Machine-learning estimates, not calculations

estimated r2SCAN+rVV10 gives P4/nmm SrHCl(001) on Cmcm AgCuS(010) a work of separation (WoS) of 0.37 J/m^2.

estimated r2SCAN+rVV10 gives Ru2Si(010)/WN(0001) a work of separation (WoS) of 5.93 J/m^2.

estimated r2SCAN+rVV10 gives PdSi(101)/ZrRu(111) a work of separation (WoS) of 4.07 J/m^2.

estimated r2SCAN+rVV10 predicts that PrB6(111)/AlInP2(100) [zincblende (110)] (remark: this method failed a lab check: work of separation) has a work of separation (WoS) of 0.99 J/m^2.